Machine-learning estimates, not calculations

Calculations on S on O's site next to Y on Al's site in α-Al2O3 in R-3c with ML-predicted HSE06 yield an association energy for (S_O-Y_Al)^{×} from S_O^{×} + Y_Al^{×} (> 0 is attractive) of 0.15 eV. Calculations on a pair made of Ba on the Zr site and C on the O site in monoclinic ZrO2 in P21/c, monoclinic with ML-HSE06 yield an association energy for (Ba_Zr-C_O)^{••••} from Ba_Zr′′ + C_O^{••••••} (> 0 is attractive) of 3.61 eV.